Within ML-RPBE, the (100) surface of ZrTiSb [I4/mmm] is found to have an adsorption energy of atomic hydrogen at the GGA-RPBE level of -1.11 eV.
the Zr2GaAu(001) surface [Immm, orthorhombic] was studied in ML-r2SCAN, where its meta-GGA (r2SCAN) adsorption energy for *F equals -2.04 eV.